Machine-learning estimates for known or invented materials (not calculations).

Within ML-r²SCAN+rVV10, Zn4Te2SeS [I-42m] is found to have a highest zone-center longitudinal optical phonon frequency of 304 1/cm.

MnB2Te4 [I-4] was studied in ML-r²SCAN+rVV10, where its highest zone-center longitudinal optical phonon frequency equals 587 1/cm.

Ga2Si2O7 [P21/c] was studied in ML-r²SCAN, where its highest zone-center longitudinal optical phonon frequency equals 1202 1/cm.

La6Po2B2S9O7 [P-1] was studied in ML-r²SCAN, where its highest zone-center longitudinal optical phonon frequency equals 1260 1/cm.

Ge2H3I [P-3m1] was studied in ML-r²SCAN, where its highest zone-center longitudinal optical phonon frequency equals 2221 1/cm.

Within ML-r²SCAN+rVV10, RbF [Cmcm] is found to have a highest zone-center longitudinal optical phonon frequency of 289 1/cm.

Within ML-r²SCAN, La3Ti2BiO10 [Pnma] is found to have a highest zone-center longitudinal optical phonon frequency of 824 1/cm.

Cu2InKTe2S2 [P1] was studied in ML-r²SCAN, where its highest zone-center longitudinal optical phonon frequency equals 346 1/cm.

Within ML-r²SCAN, SrAlSiH [P3m1] is found to have a highest zone-center longitudinal optical phonon frequency of 1330 1/cm.

Within ML-r²SCAN, olivine-type NaSmGeO4 is found to have a highest zone-center longitudinal optical phonon frequency of 845 1/cm.

Within ML-r²SCAN, SrGaSiH [P3m1] is found to have a highest zone-center longitudinal optical phonon frequency of 1331 1/cm.

NiMg(TeO3)2 [C2] was studied in ML-r²SCAN+U, where its highest zone-center longitudinal optical phonon frequency equals 803 1/cm.

holmium chromate (HoCrO4) [I4122] was studied in ML-r²SCAN+U, where its highest zone-center longitudinal optical phonon frequency equals 936 1/cm.

Within ML-r²SCAN+rVV10, Cu4ZnFeGe2S8 [Amm2] is found to have a highest zone-center longitudinal optical phonon frequency of 392 1/cm.

BaZn2Xe5F22 [Fmmm] was studied in ML-r²SCAN, where its highest zone-center longitudinal optical phonon frequency equals 603 1/cm.

BaCd2Ti2O7 [P-1] was studied in ML-r²SCAN, where its highest zone-center longitudinal optical phonon frequency equals 839 1/cm.